Predictions of a model fitted to DFT for known or invented materials (not simulated directly)

Ag2CdO4 (I-42m) by ML-r2SCAN → hole mass 2.82 m_e
Mg2ScSbN4 (P2/c) by ML-r²SCAN+rVV10 → hole mass 1.11 m_e
H29C35N5O (P21/c) by ML-r²SCAN+rVV10 → hole mass 8.2 m_e
Cr2P4O13 (P21/c) by ML-r²SCAN+U → hole mass 12.7 m_e
Dy4Ge3S12 (Pmm2) by ML-r2SCAN → hole mass 1.88 m_e
Ra5Ta4O15 (P-3m1) by ML-r2SCAN → hole mass 3.8 m_e
K2TcBr2Cl4 (Fm-3m) by ML-r²SCAN+rVV10 → hole mass 1.98 m_e
CaGd2Ti2O8 (P-1) by ML-r2SCAN → hole mass 5.4 m_e
La7BiO12 (P3m1) by ML-r²SCAN+rVV10 → hole mass 5.0 m_e
Na5La6VSb3O21 (C2/c) by ML-r2SCAN → hole mass 30.2 m_e
C13H10Cl2O3 (P-1) by ML-r²SCAN+rVV10 → hole mass 8.7 m_e
LaSCl (P4/nmm) by ML-r²SCAN+rVV10 → hole mass 1.00 m_e
K4UO5 (P-1) by ML-r2SCAN → hole mass 9.4 m_e
Na2Cd3Ga3AgF18 (I222) by ML-r2SCAN → hole mass 26.8 m_e
ScSi3N5 (Pna21) by ML-r2SCAN → hole mass 3.00 m_e
Ca2PaTaO8 (Cmmm) by ML-r2SCAN → hole mass 2.20 m_e
NaNbO3 (C2/m) by ML-r2SCAN → hole mass 6.8 m_e
Sb6FeHf4O18 (Fmm2) by ML-r²SCAN+U → hole mass 21.0 m_e
Hf6H20N2O9Pt (P4/nmm) by ML-r²SCAN+rVV10 → hole mass 1.70 m_e
VAtBr (P21/m) by ML-r²SCAN+U+rVV10 → hole mass 7.0 m_e
C7H8N2O3 (Pnma) by ML-r²SCAN+rVV10 → hole mass 6.3 m_e
H27C25SBrO7 (C2) by ML-r²SCAN+rVV10 → hole mass 14.6 m_e
Co5MnS8 (F-43m) by ML-r2SCAN → hole mass 1.99 m_e
Na2CuHgF6 (P21/c) by ML-r²SCAN+U → hole mass 4.8 m_e
Ra2LaCu2TaO8 (P4/mmm) by ML-r2SCAN → hole mass 0.58 m_e
Cs2AgSbCl6 (Fm-3m) by ML-r²SCAN+rVV10 → hole mass 0.42 m_e
K2NaInAs2 (Ibam) by ML-r²SCAN+rVV10 → hole mass 1.21 m_e
Rb4Cd2WO2F10 (Pm) by ML-r²SCAN+rVV10 → hole mass 2.67 m_e
HgCoI4 (R-3m) by ML-HSE06 with spin-orbit coupling where it matters, averaged at 300 K → mean hole mass in HSE06 1.22 mₑ
Rb2OsCl6 (C2/m) by ML-r²SCAN+U+rVV10 → hole mass 4.7 m_e
Mg3Fe2Si4O14 (C2/c) by ML-r²SCAN+U → hole mass 8.3 m_e
C28H24N6NiO4S4 (P-1) by ML-r²SCAN+rVV10 → hole mass 13.2 m_e